Estimates from a network trained on simulations (not first-principles results)

[ML-r2SCAN+rVV10] bilayer TaS3 (remark: this method failed a lab check): work of separation = 0.345 J/m^2
[ML-r2SCAN+rVV10] bilayer of HfSiTe (remark: this method failed a lab check): work of separation = 0.442 J/m^2
[ML-r2SCAN+rVV10] bilayer of Ag2WS4 (remark: this method failed a lab check): work of separation = 0.232 J/m^2
[ML-r2SCAN+rVV10] bilayer TaOsTe4 (remark: this method failed a lab check): work of separation = 0.364 J/m^2